Machine-learning estimates for real and hypothetical materials (not simulated directly).

Q: What does ML-r²SCANh give for BiDy3Sb4O16 in Pc?
A: The electronic permittivity is 4.23.

Q: What does ML-r²SCAN and PBEsol+U give for CoAg2Sr2O2Se2 in I4/mmm?
A: The electronic permittivity is 7.51.

Task: estimate the ML-r2SCAN result for Zr2CsBr9 in P2/c.
Answer: electronic permittivity by r2SCAN 3.60

Task: estimate the ML-r2SCAN result for V2InLi3O8 in R3.
Answer: electronic permittivity by r2SCAN 3.45